Machine-learning estimates, not calculations

estimated r2SCAN+rVV10 gives Fd-3m Si(100) on P21/c La2Si2O7(011) a work of separation W_sep of 1.13 J/m^2.
estimated r2SCAN+rVV10 predicts that CuRhO2 (01-12) on NaRhO2 (10-14) has a work of separation W_sep of 2.55 J/m^2.